Estimates, from a fitted model

Ca0.2375Mn0.7125O shows an ML-estimated C11 of around 215 GPa.